Estimates for ideal, clean interfaces

At the ML-estimated r2SCAN+rVV10 level, a film of R-3m HgIn(10-14) on Im-3m Ta(100) shows an interface separation energy of 2.75 J m-2.